Estimates, from a fitted model

For each compound: ML-estimated band gap [eV]; ML-estimated volume per atom [Å³/atom]; ML-estimated compression modulus [GPa]
RbSb(SO4)2, 4.62 15.10 22.8
Ca3GaP3, 1.41 23.2 56
CrB2(SnO2)6, 2.11 15.24 44.5
Tl2Ge0.5Si0.5PbS4, 2.01 26.2 25.2
Sr9Pr2Al6N14, 2.82 15.87 101
Gd12SnO20, 5.34 15.12 142
Ni0.8Rb0.2F2, 5.31 12.57 70
CuIn2.8Al0.2P2S2, 1.23 22.9 67
CdAg2SiSe4 [P3221], 2.06 25.0 50
Ca4Fe2SO10, 2.50 12.73 103
LaBiCo2O6, 0.92 11.72 146
Cd2IN3, 2.56 19.22 49.3
Mg3AlSb3, 0.96 28.0 39.9
Tl1.98K0.02Se, 0.52 30.9 17.3
Ge0.29TePb0.71, 0.36 31.6 37.6
Sr0.485Ga0.015TaO3, 3.70 13.05 149
ScCu(PSe3)2, 1.52 23.6 32.9
MgGa2Se2S2, 2.88 22.8 42.0
Mn2Gd2S2O5, 2.09 14.56 102
AsRuSe, 0.99 17.34 135
Sb2Se2.5S0.5 [Pnma], 1.19 26.6 29.7
MnS0.58Te0.42, 2.09 22.5 48.6
K3SrGd2Al3O10, 5.36 15.08 91
In1.99Cu0.02Se2.98, 1.65 28.3 31.1